These calculated values have been blurred a little, so none is exact.

Note that the approximate r²SCAN (VASP, unrelaxed, k points: 8) segregation energy relative to the bulk for As_Ge at the a-Ti0.50Ge0.50/Ge contact (plane 3, site 1, 4 Ge neighbours, sample 2) is -0.4 eV.
With approximate r²SCAN+rVV10 with HSE06 band edges, the φBn for the Cu6Sn5 (100)/cubic ZrO2 (110) interface (remark: this method failed a lab check: a barrier's change between two metals on one substrate) is about 1.0 eV.
Result for C on O's site in monoclinic HfO2 (P21/c), approximate r2SCAN level, metastable double acceptor level (-1/-2) above Ev: 1.80 eV.
Estimated vacancy–solute binding energy (positive values indicate attraction) for the Mn–vacancy pair moving on the Pt sublattice in fcc platinum (No. 225) (remark: In r2SCAN the guest polarises the host, so that the supercell has 16 Bohr magnetons at the lowest form, and 8 at the saddle) (approximate r2SCAN): -0.1 eV.
Evaluating the energy change on moving the impurity from bulk silicon to the interface for substitutional Ga on Ge or Si sites at the Si0.5Ge0.5/Si(111) interface (0.65×10¹⁴ per cm²) (remark: the alloy is an ordered stand-in) with approximate r2SCAN gives about -0.25 eV.
The table lists the approximate r²SCAN with HSE06 band edges φBp for a CaGe contact on SiGe (110) as 0.59 eV.
In the approximate r²SCAN (VASP, relaxed, k points: 6) description of As for Si in plane 3 (site 1, with 4 Si as neighbours) at a contact of amorphous Co0.50Si0.50 on Si, sample 2, the segregation energy relative to the bulk is about -0.84 eV.
For a system consisting of the WSeS/SnS2 vdW heterojunction, the approximate r²SCAN+rVV10 with HSE06 band edges conduction-band edge of WSeS above that of SnS2 is about 1.51 eV.
The approximate HSE06 segregation energy from bulk GaN for Bi in place of N at the interface of Al0.25Ga0.75N on GaN(0001) (2.85×10¹⁴ per cm²) is -0.02 eV.
We consider Σ9(114) Cu GB + S_Cu (loose site), for which the approximate r²SCAN (Ansatz, on a learned potential's structure, mesh ang: 32) per-defect segregation energy is about -0.12 eV.
Based on approximate HSE06, the E_bind for neutral defects (positive if bound) for a Hf–Hf defect pair (HfIn–HfIn) in IGZO (No. 10, an ordered alloy) is estimated at 0.09 eV.
Approximate HSE06 migration barrier height along [0 0 1] for Co migration by the interstitial mechanism in GeO2 (P3121, α-quartz, charge +2, unpaired electrons: 3): about 0.13 eV.
We consider a Σ13(320) grain boundary in Mo, second form, with C in hole 2, for which the approximate r²SCAN (Ansatz, on a learned potential's structure, mesh ang: 32) per-defect segregation energy is about -2.5 eV.
The approximate r2SCAN value of the transition level (+8/+6) above Ev for a N–F defect pair (NO–FO) in anatase (titania) (remark: F_O–N_O(+8) may not be converged; F_O–N_O(+6) has rearranged away from the named sites; F_O–N_O(+6) may not be converged) is -0.40 eV.
